Machine-learning estimates for real and hypothetical materials

an ML model of a learned potential gives glassy Al2O3-SiO2-Ta2O5 (40 mol% SiO2 and 11.2 mol% Ta2O5, balance Al2O3) a density (d) of 3.53 g/cc. an ML model of a learned potential predicts that amorphous Al43Si32Y25 oxide has a density (d) of 3.32 g/cc. an ML model of a learned potential gives glassy Te56Si39Se5 a density (d) of 4.03 g/cc. an ML model of a learned potential gives amorphous Si45Ti34Al14Mg7 oxide a density (d) of 2.85 g/cc. an ML model of a learned potential predicts that glassy Al2O3-TiO2-SiO2 (29 mol% Al2O3 and 27.1 mol% SiO2, balance TiO2) has a density (d) of 3.15 g/cc. an ML model of a learned potential predicts that glassy Si0.58Ta0.42O1.53N0.46 has a density (d) of 4.62 g/cc. an ML model of a learned potential gives glassy La0.54Si0.39Al0.07O1.45N0.16 a density (d) of 4.89 g/cc. an ML model of a learned potential gives amorphous Si29Sb14As7Te50 a density (d) of 4.66 g/cc.